Surrogate-model predictions

hexagonal V2GaC(0001)/cubic La2Hf2O7(110) was studied in ML-estimated r2SCAN+rVV10 (remark: this method failed a lab check: work of separation), where its work of separation equals 1.36 J/m².

Within ML-estimated r2SCAN+rVV10, monoclinic SrBiO3(011)/trigonal TiS2(0001) is found to have a work of separation of 0.5 J/m².